Estimated by a model fitted to DFT

[surrogate r2SCAN+rVV10] discandium carbide (0001) on a zirconium(0001) substrate: separation work = 3.19 J/m^2
[surrogate r2SCAN+rVV10] cobalt monogermanide (110) on a rhombohedral alumina(0001) substrate (remark: this method failed a lab check: work of separation): separation work = 1.19 J/m^2
[surrogate r2SCAN+rVV10] iridium(100) on a strontium yttrium oxide (001) substrate (remark: this method failed a lab check: work of separation): separation work = 1.94 J/m^2
[surrogate r2SCAN+rVV10] iron rhodium (100) on a TmAu(110) substrate: separation work = 3.37 J/m^2
[surrogate r2SCAN+rVV10] InGaO3(11-20) on a barium peroxide (001) substrate: separation work = 0.67 J/m^2
[surrogate r2SCAN+rVV10] copper(001) coating on Mo-terminated molybdenum diboride (0001) (remark: this method has passed no lab check, and failed one on pairs that react): ideal work of separation (W_sep) = 4.19 J/m^2
[surrogate r2SCAN+rVV10] silicon ditelluride (10-10) on a palladium monotelluride (0001) substrate: separation work = 1.32 J/m^2
[surrogate r2SCAN+rVV10] Fd-3m YPt2(110) on Fm-3m CsH(110) (remark: this method failed a lab check: work of separation): separation work = 1.46 J/m^2
[surrogate r2SCAN+rVV10] nickel(II) sulfide (11-20) on a TiW(110) [bcc (110)] substrate: separation work = 3.59 J/m^2
[surrogate r2SCAN+rVV10] Fm-3m GeTe(110) on F-43m CuI(110): separation work = 0.61 J/m^2
[surrogate r2SCAN+rVV10] P6/mmm VB2(10-11) on P63/mmc Hf(10-11): separation work = 4.3 J/m^2
[surrogate r2SCAN+rVV10] HoHg(111) on a CoGa3(111) substrate: separation work = 2.67 J/m^2
[surrogate r2SCAN+rVV10] diiron boride (101) on a Ti9Se2(010) substrate: separation work = 3.2 J/m^2
[surrogate r2SCAN+rVV10] Fm-3m Ca(110) on Pnma LaAsTe(001) (remark: this method failed a lab check: work of separation): separation work = 1.39 J/m^2
[surrogate r2SCAN+rVV10] V3Ge(110) on an AlGaAs2(100) [zincblende (110)] substrate (remark: this method failed a lab check: work of separation): separation work = 3.43 J/m^2
[surrogate r2SCAN+rVV10] tantalum monoboride (010) on an indium monotelluride (111) substrate: separation work = 2.98 J/m^2